Estimated by a model fitted to DFT

| Formula | Case | Method | Result |
|---|---|---|---|
| monoclinic HfO2 | extra, interstitial oxygen atom beside a Mg_Hf substitution | ML-predicted HSE06 | E_B (neutral) 1.41 eV |
| 4H-SiC | substitutional Sc on the Si site adjacent to Ag at a site normally held by Si | ML-HSE06 | binding energy of the complex formed via Ag_Si(0) + Sc_Si(0) → Ag_Si–Sc_Si(0) 0.3 eV |